Estimates, from a fitted model

ML-estimated polycrystalline bulk modulus [GPa]:
InFe (space group #221): 90
MnAsSe: 40
Na4RuSe4: 24
CaOsO₃: 190
K₁.₀₄Na₀.₉₆MgC₂O₆ (space group #166): 57
EuInO3: 170
SrInO₂I: 55
Ce₂In₃Ag: 59
Ce2Ti2O7: 160
Au₀.₀₅Ni₀.₉₇Se: 100
NiSiF₆: 40
K₄FeCl₆: 20
Li₂Sm₅Si₇: 79
Zn₂Os₂O₇: 190
Hf₃In₇: 90
Ga₀.₉₇In₀.₀₃TaO₄: 220
RhP: 190
BaPd₃As₂: 90
Mg₀.₉₈₃Sr₀.₀₁₇CO₃ (space group #62): 110
Tl₂Sb₃Pd₆: 100
TeIr₃: 150
Co(ClO₃)₂ (space group #4): 23
V₂Pd: 190
Tl₂CoC₂O₆ (space group #14): 52
TbCu₆.₅₁Ga₅.₄₉: 110
CrClS: 20
LuIn₁₅O₂₄: 180
La₀.₉Sr₀.₁O₁.₀₁: 120
Cu0.91Mn0.09: 130
RbBi(MoO₄)₂: 40
Ho₄.₉₈Dy₀.₀₂Si₂Sb₂: 73
Y₀.₇₅Ta₀.₂₅: 54